# Neural-network predictions (not calculations)

ML-r2SCAN gives ZrB2 on Ga2AsSb(110) an interface energy per unit area of 1.7 J m⁻².